Estimates for ideal, clean interfaces

Q: What does surrogate r2SCAN+rVV10 give for F-43m ZnS(110) on Fm-3m SrSe(100)?
A: The work of separation is 0.34 J/m².

Q: What does surrogate r2SCAN+rVV10 give for CrB-type nickel monoboride (111) grown on α-Pt2Si (100)?
A: The work of separation is 2.81 J/m².

Q: What does surrogate r2SCAN+rVV10 give for rhombohedral ZnPdF6 (0001) grown on trigonal thulium oxysulfide (0001)?
A: The work of separation is 1.22 J/m².

Task: estimate the surrogate r2SCAN+rVV10 result for Al(111) on MgTiO3(10−14) (ilmenite structure) (remark: this method failed a lab check: a work of adhesion's change between two substrates).
Answer: work of separation 0.91 J/m²

Q: What does surrogate r2SCAN+rVV10 give for Pm-3n V3Sb(110) on I4/mmm NbGa3(112)?
A: The work of separation is 4.2 J/m².

Q: What does surrogate r2SCAN+rVV10 give for Fm-3m PtIn2(111) on P-4m2 Ga2AsP(100) [zincblende (110)] (remark: this method failed a lab check: work of separation)?
A: The work of separation is 1.02 J/m².

Task: estimate the surrogate r2SCAN+rVV10 result for cubic scandium trialuminide (110) grown on tetragonal bismuth oxyiodide (001) (remark: this method failed a lab check: work of separation).
Answer: work of separation 0.54 J/m²

Task: estimate the surrogate r2SCAN+rVV10 result for vanadium carbide (110) covered by nickel monoaluminide (110) (remark: this method has passed no lab check, and failed one on pairs that react).
Answer: work of separation 3.82 J/m²

Q: What does surrogate r2SCAN+rVV10 give for orthorhombic scandium(III) selenide (001) grown on monoclinic hafnium triselenide (001)?
A: The work of separation is 0.43 J/m².

Q: What does surrogate r2SCAN+rVV10 give for cubic BaMoO3 (110) grown on cubic TiW (111) [bcc (111)]?
A: The work of separation is 3.3 J/m².

Q: What does surrogate r2SCAN+rVV10 give for orthorhombic Y4C5 (110) grown on cubic AuZn (100)?
A: The work of separation is 2.06 J/m².

Task: estimate the surrogate r2SCAN+rVV10 result for P2/c MgWO4(010) on P21 HfZrO4(102) [ferroelectric hafnia (210)].
Answer: work of separation 1.11 J/m²

Q: What does surrogate r2SCAN+rVV10 give for rhombohedral strontium nitride bromide (10-14) grown on zinc-blende beryllium telluride (110)?
A: The work of separation is 0.42 J/m².

Q: What does surrogate r2SCAN+rVV10 give for cubic dysprosium dihydride (111) grown on cubic niobium-tin (111)?
A: The work of separation is 2.21 J/m².

Q: What does surrogate r2SCAN+rVV10 give for cubic ZrIr3 (111) grown on cubic LaMg2 (111)?
A: The work of separation is 3.34 J/m².

Q: What does surrogate r2SCAN+rVV10 give for P63/mmc Ti2AlC(0001) on Pm-3m VRh3(111)?
A: The work of separation is 5.34 J/m².